# Properties predicted by machine learning for known or invented materials (not first-principles results)

Compound & Symmetry & Theory & Remark & Result \\
\hline
Sn6Cu9Sb2 & P-3m1, No. 164 & ML-r2SCAN+rVV10 & - & heat of formation 0.04 eV atom⁻¹ \\
single-layer PtS2/NbS2 interface & - & ML-r2SCAN+rVV10 with HSE06 band edges & this method failed a lab check & n-type barrier height 1.78 eV \\
PdIr2Ge(0 3 1) & Pmc2_1, No. 26 & ML-r2SCAN meta-GGA & - & workfunction 5.04 eV \\
X1-Nd2SiO5 & - & ML-r2SCAN+U and HSE06 & - & static dielectric constant 13.0 \\